Surrogate-model predictions for materials that may not exist:

Task: estimate the ML-r²SCAN+rVV10 result for monolayer ZrNCl on In(001).
Answer: unrelaxed work of separation 0.29 J/m²

Task: estimate the ML-DFT-r2SCAN result for Cr5Ga3Co2Ni5C5 (space group Cmm2).
Answer: shear modulus 99 GPa

Q: What does ML-r²SCAN+rVV10 with HSE06 band edges give for P42/mnm CoF2(100) on R-3c Al2O3(01-12), fit 2?
A: The valence offset (film less substrate) is 1.11 eV.

Q: What does ML-r²SCAN+rVV10 give for amorphous 57GeO2–43ZnO (mol%) (remark: a learned potential made the glass)?
A: The formation energy is -1.69 eV/atom.

Q: What does an ML model of the study of adsorption in HSE06 (starting from r²SCAN+rVV10's structures) give for the (0001) surface of Cd2BeMg3P4 (space group P-3m1)?
A: The adsorption energy of S by HSE06 is -0.19 eV.

Task: estimate the ML model of the study of adsorption in HSE06+D4 (starting from r²SCAN+rVV10's structures) result for YB2Mo(001) surface (space group P42/mbc).
Answer: adsorption energy of O by HSE06+D4 -2.62 eV

Task: estimate the ML-r²SCAN+rVV10 with HSE06 band edges result for P42/mnm MgF2(100) on F-43m GaAs(110).
Answer: valence offset (film less substrate) -6.65 eV

Task: estimate the ML-DFT-r2SCAN result for amorphous Ge0.87Al0.13O1.134N0.534 (remark: a learned potential made the glass).
Answer: formation energy -1.68 eV/atom

Task: estimate the ML-r²SCAN+rVV10 result for RbNaTi2VGaTe8 (space group P1).
Answer: plasma frequency 0.76 eV

Q: What does ML-HSE06+D3 give for a neutral S vacancy (V_S) in Lu2Ni2S5 (space group P-3m1) (μ_S at the S-rich limit)?
A: The defect formation energy is 2.68 eV.

Task: estimate the ML-DFT-HSE06 result for Ni(BO3)3 (space group Ima2).
Answer: predicted band gap 2.04 eV

Q: What does ML-RPBE give for Y4HfN5(001) surface (space group I4/m)?
A: The adsorption energy of H by RPBE is -0.01 eV.